ML-r²SCAN predicts that a neutral N-site vacancy in orthorhombic KTcN2 [Cmce] (under nitrogen-rich conditions) has an E_f of 1.89 eV. ML-r²SCAN predicts that a neutral N vacancy in Sc2VGaN [P4/mmm] (N-rich) has an E_f of 4.56 eV. ML-r²SCAN gives a neutral O vacancy in InAlO3 [R32] (O-rich) an E_f of 5.11 eV. ML-r²SCAN gives a neutral Pt-site vacancy in orthorhombic ThPtAl4 [Cmcm] (under platinum-rich conditions) an E_f of 3.93 eV.